At the ML-r2SCAN level, Ag2 Ir1 Mn4 Pd3 in R3m shows a resistivity times mean free path along worst axis of 31.9 ×10⁻¹⁶ Ω m².

At the ML-r2SCAN level, Al3 In9 Ir2 in Immm shows a resistivity times mean free path along worst axis of 27.1 ×10⁻¹⁶ Ω m².

At the ML-r2SCAN level, Ba1 In3 Mg2 in P6_3/mmc shows a resistivity times mean free path along worst axis of 24.2 ×10⁻¹⁶ Ω m².

According to ML-r2SCAN, Co1 Er1 Os1 in Fmmm has a resistivity times mean free path along worst axis of 21.2 ×10⁻¹⁶ Ω m².

According to ML-r2SCAN, Au2 Co2 Ge4 Sc3 Si1 U2 in Cm has a resistivity times mean free path along worst axis of 91 ×10⁻¹⁶ Ω m².

At the ML-r2SCAN level, Ga4 Ir1 Rh1 Y2 in Amm2 shows a resistivity times mean free path along worst axis of 17.3 ×10⁻¹⁶ Ω m².

At the ML-r2SCAN level, Sn2 Sr8 Ta1 in C2/m shows a resistivity times mean free path along worst axis of 119 ×10⁻¹⁶ Ω m².

At the ML-r2SCAN level, Al1 Ba1 Ga1 In2 in I4mm shows a resistivity times mean free path along worst axis of 59 ×10⁻¹⁶ Ω m².

According to ML-r2SCAN, Ir2 Nd1 P2 in I4/mmm has a resistivity times mean free path along worst axis of 21.1 ×10⁻¹⁶ Ω m².

At the ML-r2SCAN level, As2 Hf3 Ru1 Ti3 in P-62m shows a resistivity times mean free path along worst axis of 29.1 ×10⁻¹⁶ Ω m².

At the ML-r2SCAN level, In3 Mg9 Ru5 Sn2 in Cmmm shows a resistivity times mean free path along worst axis of 39.0 ×10⁻¹⁶ Ω m².

At the ML-r2SCAN level, CrPt14In in P3121 shows a resistivity times mean free path along worst axis of 10.5 ×10⁻¹⁶ Ω m².

According to ML-r2SCAN, Ba4 Mg1 Si4 Zn3 in I4/mmm has a resistivity times mean free path along worst axis of 303 ×10⁻¹⁶ Ω m².

At the ML-r2SCAN level, Fe1 Pd5 in P4/mmm shows a resistivity times mean free path along worst axis of 14.5 ×10⁻¹⁶ Ω m².

At the ML-r2SCAN level, Mo1 Ni1 Pt6 in C2/m shows a resistivity times mean free path along worst axis of 15.9 ×10⁻¹⁶ Ω m².

At the ML-r2SCAN level, Ca2 Pd5 Si4 in Fmmm shows a resistivity times mean free path along worst axis of 22.6 ×10⁻¹⁶ Ω m².

At the ML-r2SCAN level, As2 Ga1 Po3 Sc6 in C2/m shows a resistivity times mean free path along worst axis of 53 ×10⁻¹⁶ Ω m².

At the ML-r²SCAN+U level, Ir3 Ni1 O12 Ra2 in C2/m shows a resistivity times mean free path along worst axis of 101 ×10⁻¹⁶ Ω m².

According to ML-r2SCAN, CaSr3Ni in P21/m has a resistivity times mean free path along worst axis of 45.9 ×10⁻¹⁶ Ω m².

At the ML-r2SCAN level, Ga1 Pd3 Sb3 Zr3 in P4/mnc shows a resistivity times mean free path along worst axis of 59 ×10⁻¹⁶ Ω m².

According to ML-r2SCAN, Pd3 Si1 Te5 in P31m has a resistivity times mean free path along worst axis of 31.6 ×10⁻¹⁶ Ω m².

According to ML-r2SCAN, Au2 Ca1 Rh1 in I4/mmm has a resistivity times mean free path along worst axis of 19.5 ×10⁻¹⁶ Ω m².

At the ML-r2SCAN level, Mn1 Ta6 Te2 in P-62m shows a resistivity times mean free path along worst axis of 26.3 ×10⁻¹⁶ Ω m².

According to ML-r2SCAN, B2 Pt2 Y1 in C2/c has a resistivity times mean free path along worst axis of 27.4 ×10⁻¹⁶ Ω m².